# Approximate values from a learned model for possibly hypothetical materials (not first-principles results)

Within ML-r²SCAN+rVV10, Ac6As2SiS3 (C2/m, #12) is found to have an unscreened Drude ħω_p of 3.6 eV.
Within ML-r2SCAN, Ta6Na2C7 (P-3m1, #164) is found to have an unscreened Drude ħω_p of 3.7 eV.
Within ML-r2SCAN, Au3Ge (Pm-3m, #221) is found to have an unscreened Drude ħω_p of 6.6 eV.
Zn3PtSn12 (Pmmm, #47) was studied in ML-r2SCAN, where its unscreened Drude ħω_p equals 4.2 eV.